These calculated values have been blurred a little, so none is exact

- α-quartz SiO2, Al at a site normally held by Si in the first coordination shell of Al occupying one Si site: approximate HSE06 -1/-2 thermodynamic level (from VBM) 3.06 eV
- o-HfO2 in Pca21, C replacing an O atom next to Ti replacing a Hf atom: approximate HSE06 binding energy (Fermi level at mid-gap) 1.8 eV
- sapphire (Al2O3), C on Al's site next to a vacancy of O: approximate HSE06 (remark: C_Al–v_O can rearrange into a lower defect) binding energy for all-neutral constituents 2.11 eV
- monoclinic ZrO2, nearest-neighbour pair of a single Si atom replacing Zr and Si occupying one Zr site: approximate HSE06 transition level above valence band (+1/0) 0.81 eV